## In₂TaO₅ (indium tantalum oxide) in P2/c
ML-HSE06 results
estimated bandgap: 2.76 eV